# Properties predicted by machine learning (not simulated directly)

With ML-RPBE, we obtain for the (111) surface of BaPtSn3 (Cmmm) a RPBE-calculated adsorption energy E$_{ads}$ for CH$_3$ of 0.88 eV.
Calculations on the thorium vanadium oxide ThV$_2$O$_7$ (#1) with ML-r2SCAN yield a formation energy of -3.00 eV atom⁻¹.